Task: estimate the ML-r2SCAN+rVV10 result for monolayer TiS3 on TiN(100).
Answer: unrelaxed W_sep 1.15 J/m2

Task: estimate the ML-r2SCAN+rVV10 result for 1L MoSe2 contacted by ZrN(100).
Answer: unrelaxed W_sep 1.13 J/m2

Q: What does ML-r2SCAN+rVV10 give for monolayer PtS2 on Cu(100)?
A: The unrelaxed W_sep is 1.40 J/m2.

Q: What does ML-r2SCAN+rVV10 give for 1L MoSe2 contacted by Nb2CS2?
A: The unrelaxed W_sep is 0.37 J/m2.